Machine-learning estimates, not calculations

polar orthorhombic HfO2 [Pca21], single Sr atom replacing Hf directly beside one Te atom in place of a host O atom
functional: ML-estimated HSE06
remark: shallow levels aren't counted
energy of the -2/-4 transition above the valence band top: 5.84 eV

ZB GaAs, As atom occupying a Ga site next to Sr on the Ga site
functional: ML-HSE06
remark: shallow levels aren't counted
E(0/-1) − E_VBM: 1.07 eV

α-quartz SiO2, Ge_Si substitutional defect directly beside a single P atom replacing O
functional: ML-predicted HSE06
remark: shallow levels aren't counted
(+4/+3) level measured from the valence band maximum: 0.08 eV

Cu2O [Pn-3m], Be_Cu-Si_O complex
functional: ML-estimated HSE06
remark: shallow levels aren't counted
thermodynamic 0/-1 level above the valence band: 1.99 eV

4H-SiC, single S atom replacing C and S substituting for Si on neighbouring sites
functional: ML-predicted HSE06
remark: shallow levels aren't counted
transition level above valence band (+1/0): 2.63 eV

MgO [Fm-3m], C_Mg substitutional defect immediately neighbouring one Ga atom in place of a host Mg atom
functional: estimated HSE06
remark: shallow levels aren't counted
E(+1/-1) − E_VBM: 4.97 eV

tetragonal SrTiO3, Hf at a site normally held by Ti next to a single Ta atom replacing Sr
functional: surrogate HSE06
remark: shallow levels aren't counted
location of ε(+3/+2) above the valence band edge: 2.83 eV

HfZrO4 [Pc], Ag on Hf's site next to Sc on Hf's site, an ordered alloy
functional: ML-estimated HSE06
remark: shallow levels aren't counted
thermodynamic -1/-2 level above the valence band: 1.19 eV

argutite (GeO2), Sc_Ge-C_i complex
functional: ML-HSE06
remark: shallow levels aren't counted
thermodynamic charge transition level (+3/+1) from the valence band: 1.96 eV

wurtzite GaN, B on Ga's site next to Na on Ga's site
functional: ML-estimated HSE06
remark: shallow levels aren't counted
thermodynamic +1/0 level above the valence band: 0.26 eV

germanium, Pd on Ge's site next to Te on Ge's site
functional: ML-HSE06
remark: shallow levels aren't counted
ε(+1/0) referenced to the valence band edge: 0.17 eV

zinc-blende ZnTe, one Mg atom in place of a host Zn atom in the first coordination shell of the Ni-on-Zn substitution
functional: ML-estimated HSE06
remark: shallow levels aren't counted
0/-1 ionization level above the VBM: 1.14 eV

monoclinic ZrO2 [P21/c], Mn_i defect in the first coordination shell of Sr on the Zr sublattice
functional: ML-predicted HSE06
remark: shallow levels aren't counted
+2/+1 level relative to the VBM: 1.74 eV

wurtzite AlN, complex of Fe at a site normally held by Al and a vacant N site at nearest-neighbour separation
functional: ML-HSE06
remark: shallow levels aren't counted
position of the 0/-1 level above the VBM: 4.22 eV

bixbyite Sc2O3, gallium replacing a scandium atom paired with an extra, interstitial chromium atom
functional: estimated HSE06
remark: shallow levels aren't counted
transition level above valence band (+3/+2): 1.91 eV

α-Al2O3, Zr occupying one Al site with the Sc_Al substitutional defect as its nearest neighbour
functional: surrogate HSE06
remark: shallow levels aren't counted
(+1/0) level measured from the valence band maximum: 5.87 eV

C [Fd-3m], Bi atom occupying a C site paired with O at a C site
functional: estimated HSE06
remark: shallow levels aren't counted
transition level above valence band (0/-1): 3.47 eV

GaSb-I, O_i defect adjacent to a single Sb vacancy
functional: ML-predicted HSE06
remark: shallow levels aren't counted
thermodynamic charge transition level (+1/-1) from the valence band: 0.42 eV

wurtzite BeO, first-neighbour pair formed by one Ga atom in place of a host Be atom and a vacancy left by a missing O atom
functional: ML-HSE06
remark: shallow levels aren't counted
transition level above valence band (-1/-2): 8.01 eV

silicon, 1NN complex of a single Co interstitial with one Ag atom in place of a host Si atom
functional: ML-predicted HSE06
remark: shallow levels aren't counted
transition level above valence band (+1/0): 0.39 eV

hexagonal La2O3, Ba at a site normally held by La with a single Li interstitial as its nearest neighbour
functional: surrogate HSE06
remark: shallow levels aren't counted
transition level above valence band (+1/0): 0.58 eV

ceria (CeO2), Ce_O-Cr_i complex
functional: estimated HSE06
remark: shallow levels aren't counted
transition level above valence band (+7/+6): 1.8 eV

zinc-blende InP, As on In's site next to Y on In's site
functional: ML-estimated HSE06
remark: shallow levels aren't counted
transition level above valence band (+1/0): 0.84 eV

rhombohedral LaAlO3 [R-3c], nearest-neighbour configuration of a single Be atom replacing La and one B atom in place of a host La atom
functional: estimated HSE06
remark: shallow levels aren't counted
+3/+2 ionization level above the VBM: 0.41 eV

bulk 2H-WSe2, La_W-Se_W complex
functional: estimated HSE06
remark: shallow levels aren't counted
0/-1 ionization level above the VBM: 0.53 eV

InGaZnO4 [P2/m], complex of Fe on the In site and Sn in place of one Ga atom, an ordered alloy
functional: estimated HSE06
remark: shallow levels aren't counted
location of ε(+2/+1) above the valence band edge: 0.05 eV

hafnon, HfSiO4, Al_Si-S_O pair
functional: estimated HSE06
remark: shallow levels aren't counted
(+1/-1) level measured from the valence band maximum: 2.28 eV

beta-Ga2O3 [C2/m], Zn at a site normally held by Ga and the In_Ga substitutional defect side by side
functional: ML-HSE06
remark: shallow levels aren't counted
ε(+1/0) above the valence band maximum: 0.65 eV

bixbyite In2O3 [Ia-3], interstitial Li in the first coordination shell of the Mg_In substitutional defect
functional: ML-HSE06
remark: shallow levels aren't counted
transition level for +1/0 relative to the VBM: 0.37 eV

zinc-blende BAs, Si_B-Ta_B pair
functional: estimated HSE06
remark: shallow levels aren't counted
transition level above valence band (+3/+2): 0.23 eV

bulk hexagonal BN, As on N's site next to Nb on B's site
functional: ML-predicted HSE06
remark: shallow levels aren't counted
ε(+2/+1) − E_V: 1.77 eV

bulk 2H-MoS2, Zr on Mo's site next to interstitial C
functional: estimated HSE06
remark: shallow levels aren't counted
0/-1 ionization level above the VBM: 1.3 eV